Estimated by a model fitted to DFT

1. tetragonal CoGa3 (001)/fcc Au (111) stack: estimated r2SCAN+rVV10 work of interfacial separation 2.59 J/m2